Estimates from a network trained on simulations for possibly hypothetical materials.

- monolayer MoTe2 on Al(111): ML-r2SCAN+rVV10 with HSE06 band edges (remark: this method failed a lab check) electron barrier 0.45 eV
- monolayer ZrSe$_{3}$ contacted by Zn(0001): ML-r2SCAN+rVV10 with HSE06 band edges (remark: this method failed a lab check) electron barrier 0.40 eV
- monolayer BiOCl contacted by TaN(110): ML-r2SCAN+rVV10 with HSE06 band edges (remark: this method failed a lab check) electron barrier -0.07 eV
- monolayer GaS contacted by PdTe$_{2}$: ML-r2SCAN+rVV10 with HSE06 band edges (remark: this method failed a lab check) electron barrier 1.12 eV
- monolayer MoS2 on Cu(100): ML-r2SCAN+rVV10 with HSE06 band edges (remark: this method failed a lab check) electron barrier 0.57 eV
- monolayer PdSe2 on PdBi2: ML-r2SCAN+rVV10 with HSE06 band edges (remark: this method failed a lab check) electron barrier 0.62 eV
- monolayer GeSe on Mo(110): ML-r2SCAN+rVV10 with HSE06 band edges (remark: this method failed a lab check) electron barrier 0.96 eV
- monolayer Bi$_{2}$Se$_{3}$ contacted by Sn(100): ML-r2SCAN+rVV10 with HSE06 band edges (remark: this method failed a lab check) electron barrier -0.78 eV
- monolayer antimonene contacted by IrO$_{2}$(110): ML-r2SCAN+rVV10 with HSE06 band edges (remark: this method failed a lab check) electron barrier 0.81 eV
- monolayer WSSe (Se side down) on Pd(100): ML-r2SCAN+rVV10 with HSE06 band edges (remark: this method failed a lab check) electron barrier 1.25 eV
- monolayer Sb$_{2}$Te$_{3}$ contacted by ZrN(100): ML-r2SCAN+rVV10 with HSE06 band edges (remark: this method failed a lab check) electron barrier -0.44 eV
- monolayer antimonene contacted by Re(0001): ML-r2SCAN+rVV10 with HSE06 band edges (remark: this method failed a lab check) electron barrier 0.76 eV
- monolayer InSe contacted by Ru(10$\bar{1}$1): ML-r2SCAN+rVV10 with HSE06 band edges (remark: this method failed a lab check) electron barrier 0.98 eV
- monolayer MoTe$_{2}$ contacted by Hf(0001): ML-r2SCAN+rVV10 with HSE06 band edges (remark: this method failed a lab check) electron barrier 0.61 eV
- monolayer HfS$_{2}$ contacted by NbSe$_{2}$: ML-r2SCAN+rVV10 with HSE06 band edges (remark: this method failed a lab check) electron barrier 0.83 eV
- monolayer α-In$_{2}$Se$_{3}$ (tetrahedral In down) contacted by CoSi$_{2}$(111): ML-r2SCAN+rVV10 with HSE06 band edges (remark: this method failed a lab check) electron barrier 0.77 eV